# Output of a DFT surrogate for materials that may not exist (not simulated directly)

* SrBi2Ta2O9 (110) [Cmc21] covered by MgGeAs2 (001) [I-42d]: ML-r2SCAN+rVV10 (remark: this method failed a lab check) work per unit area to separate the interface into two free surfaces 1.3 J/m2
* Li3Pu3Ag3Br13Cl2 in P2/m: ML-r2SCAN+rVV10 conduction-band effective mass 33 m0
* Cd5ZnO6 in C2/m, interstitial Se: an ML model of the study of a defect (r2SCAN, against HSE06's band edges) (remark: further charges may be stable) formation energy of the defect with the Fermi level at mid-gap, under growth conditions that favour it 0.8 eV
* Ca2Hf3S8(041) slab in Pbam: ML-r2SCAN ionization energy 6.0 eV
* junction between In0.125Ga0.875As and AlAs, (001) orientation, at the in-plane lattice constant of AlAs0.875P0.125: ML-HSE06 + SOC (remark: this method failed a lab check) valence band offset E_v(In0.125Ga0.875As) − E_v(AlAs) 0.7 eV
* bilayer ZnAl2S4: ML-r2SCAN+rVV10 (remark: this method failed a lab check) energy per unit area required to separate the layers 0.45 J/m2
* NaAlO2 in R-3m, Vac_O^{×} defect, O-rich conditions: ML-r2SCAN defect formation enthalpy ΔH_f 7.4 eV
* Na2Pt(BrO3)6 in R-3: ML-r2SCAN predicted band gap 2.9 eV
* TlMn(BO3)2 in P-1: ML-r2SCAN+U (remark: without LO-TO splitting) top zone-centre optical mode 1298 cm⁻¹
* MoNCl(010) slab in Pmmn: ML-r2SCAN+rVV10 surface energy σ 0.2 J/m2
* Sr2Zn3Cu2 in C2/m, (010) surface: ML-r2SCAN workfunction 3.1 eV
* junction between In0.3125Ga0.6875As0.8125Sb0.1875 and In0.5Ga0.5As0.0625P0.9375, (001) orientation, at the in-plane lattice constant of AlAs0.5625Sb0.4375: ML-HSE06 + SOC (remark: this method failed a lab check) valence band offset E_v(In0.3125Ga0.6875As0.8125Sb0.1875) − E_v(In0.5Ga0.5As0.0625P0.9375) 0.4 eV